ML-DFT-r2SCAN predicts that Ag5Au4Ga (space group P-1) has a ρλ along the worst axis of 13 ×10⁻¹⁶ Ω m².
ML-DFT-r2SCAN predicts that Zn5Pd4Ir (space group No. 123) has a ρλ along the worst axis of 17 ×10⁻¹⁶ Ω m².
ML-DFT-r2SCAN gives Rh3LaSi7 (space group No. 167) a ρλ along the worst axis of 139 ×10⁻¹⁶ Ω m².
ML-r2SCAN+U gives HfCr2Ba3O9 (space group No. 164) a ρλ along the worst axis of 164 ×10⁻¹⁶ Ω m².
ML-DFT-r2SCAN gives VNb5W2 (space group I4/mmm) a ρλ along the worst axis of 8 ×10⁻¹⁶ Ω m².
ML-DFT-r2SCAN predicts that SnGaAu2Ba (space group No. 129) has a ρλ along the worst axis of 31 ×10⁻¹⁶ Ω m².
ML-DFT-r2SCAN gives MnCoSi2 (space group P4/mmm) a ρλ along the worst axis of 23 ×10⁻¹⁶ Ω m².
ML-DFT-r2SCAN gives Zn3FeRh4 (space group Pmmm) a ρλ along the worst axis of 21 ×10⁻¹⁶ Ω m².
ML-DFT-r2SCAN gives Zr7Co2S2 (space group Imm2) a ρλ along the worst axis of 54 ×10⁻¹⁶ Ω m².
ML-r2SCAN+rVV10 predicts that Y6As3SbSe2 (space group No. 12) has a ρλ along the worst axis of 26 ×10⁻¹⁶ Ω m².
ML-r2SCAN+rVV10 gives LaZnSiSb (space group P21) a ρλ along the worst axis of 176 ×10⁻¹⁶ Ω m².
ML-DFT-r2SCAN predicts that Sn2ZnPtBa (space group No. 129) has a ρλ along the worst axis of 33 ×10⁻¹⁶ Ω m².
ML-DFT-r2SCAN predicts that NbHfP (space group No. 62) has a ρλ along the worst axis of 23 ×10⁻¹⁶ Ω m².
ML-DFT-r2SCAN predicts that Co2ZrMg (space group No. 99) has a ρλ along the worst axis of 56 ×10⁻¹⁶ Ω m².
ML-DFT-r2SCAN predicts that Sn5Li13 (space group No. 164) has a ρλ along the worst axis of 40 ×10⁻¹⁶ Ω m².
ML-DFT-r2SCAN gives Ni3PdCa2Si4 (space group No. 115) a ρλ along the worst axis of 27 ×10⁻¹⁶ Ω m².
ML-DFT-r2SCAN gives Tm2U3Si6P2Ru5 (space group P63/mmc) a ρλ along the worst axis of 63 ×10⁻¹⁶ Ω m².
ML-DFT-r2SCAN predicts that Pd2CaGe (space group No. 62) has a ρλ along the worst axis of 25 ×10⁻¹⁶ Ω m².
ML-DFT-r2SCAN predicts that ZrY5 (space group C2/m) has a ρλ along the worst axis of 37 ×10⁻¹⁶ Ω m².
ML-DFT-r2SCAN predicts that Mg6Zn5Ga (space group Immm) has a ρλ along the worst axis of 10 ×10⁻¹⁶ Ω m².
ML-DFT-r2SCAN predicts that Pd2Sc3Sr3Se2 (space group No. 2) has a ρλ along the worst axis of 97 ×10⁻¹⁶ Ω m².
ML-DFT-r2SCAN predicts that SnPdInLaSb (space group No. 129) has a ρλ along the worst axis of 63 ×10⁻¹⁶ Ω m².
ML-DFT-r2SCAN gives Ga4Zn3La6Ca18S (space group No. 47) a ρλ along the worst axis of 97 ×10⁻¹⁶ Ω m².
ML-DFT-r2SCAN predicts that RuHfC2 (space group No. 194) has a ρλ along the worst axis of 16 ×10⁻¹⁶ Ω m².